Machine-learning estimates, not calculations

* ZrO2 (zirconium oxide) (space group P21/c), diffusion of interstitial vanadium, monoclinic, net charge +5: surrogate HSE06 migration barrier 2.02 eV
* corundum (aluminium oxide), copper-for-aluminum substitution next to a carbon-for-oxygen substitution: estimated HSE06 (remark: shallow levels aren't counted) (2-/3-) thermodynamic transition level above the valence band edge 5.52 eV
* 4H-carborundum (space group P63mc), vanadium-for-silicon substitution next to a platinum-for-silicon substitution: ML-estimated HSE06 (remark: shallow levels aren't counted) (+/0) thermodynamic transition level above the valence band edge 0.84 eV
* AlAs (aluminium arsenide) (space group F-43m), diffusion of interstitial zirconium, zinc-blende, doubly positive: surrogate HSE06 migration barrier 1.86 eV
* alpha-quartz silicon(IV) oxide, tin-for-silicon substitution next to a gallium-for-silicon substitution: surrogate HSE06 pair binding energy ((Ga_{Si}–Sn_{Si})²⁻ from Ga_{Si}⁻ + Sn_{Si}⁻, energy released on pairing) -1.11 eV
* wurtzite GaN (space group P63mc), Mg on Ga's site next to Si on N's site: estimated HSE06 (remark: shallow levels aren't counted) (-/2-) thermodynamic transition level above the valence band edge 2.41 eV
* Ga2O3 (gallia) (space group C2/m), diffusion of interstitial palladium, β-phase, net charge +4: surrogate r2SCAN migration barrier 1.12 eV
* c-boron nitride, interstitial vanadium next to a molybdenum-for-boron substitution: estimated HSE06 (remark: shallow levels aren't counted) (+/0) thermodynamic transition level above the valence band edge 3.77 eV
* zinc-blende gallium monophosphide (space group F-43m), sodium-for-gallium substitution next to a nitrogen-for-phosphorus substitution: ML-predicted HSE06 (remark: shallow levels aren't counted) (-/2-) thermodynamic transition level above the valence band edge 0.59 eV
* B4 zinc monoxide, interstitial chlorine next to a carbon-for-oxygen substitution: ML-predicted HSE06 pair binding energy (neutral defects, energy released on pairing) 2.06 eV
* monoclinic hafnium dioxide, tantalum-for-hafnium substitution next to an iron-for-hafnium substitution: surrogate HSE06 pair binding energy (Fermi level at the host's own trapped hole's level, energy released on pairing) -0.18 eV
* wurtzite AlN (space group P63mc), Ca on Al's site next to interstitial Al: ML-predicted HSE06 (remark: shallow levels aren't counted) (0/2-) thermodynamic transition level above the valence band edge 5.56 eV
* 2H-tungsten(IV) sulfide (space group P63/mmc), interstitial hydrogen next to a germanium-for-tungsten substitution: estimated HSE06 pair binding energy ((Ge_{W}–H_{i})⁻ from Ge_{W}²⁻ + H_{i}⁺, energy released on pairing) 1.71 eV
* Si3N4 (trisilicon tetranitride) (space group P63/m), diffusion of interstitial antimony, β-phase, triply positive: ML-HSE06 migration barrier 0.31 eV
* zinc-blende ZnSe (space group F-43m), interstitial nitrogen next to a tin-for-zinc substitution: ML-predicted HSE06 pair binding energy (Fermi energy at the valence band edge, energy released on pairing) -0.23 eV
* MgO (space group Fm-3m), Fe migration by the interstitial mechanism, rock-salt, charge +3: surrogate r2SCAN migration barrier 0.77 eV